{"compound": "ScH2 on top of ZnS (001)", "method": "ML-r2SCAN with HSE06 band edges", "remark": "this method failed a lab check", "n-type barrier height [eV]": 0.84}
{"compound": "FeNi on top of AlN (10-10)", "method": "ML-r2SCAN with HSE06 band edges", "remark": "this method failed a lab check", "n-type barrier height [eV]": 2.98}
{"compound": "ZrNi on ZnO(10-10)", "method": "ML-r2SCAN with HSE06 band edges", "remark": "this method failed a lab check", "n-type barrier height [eV]": -0.28}
{"compound": "YIr2 on top of SiGe (001)", "method": "ML-r2SCAN with HSE06 band edges", "remark": "this method failed a lab check", "n-type barrier height [eV]": 0.55}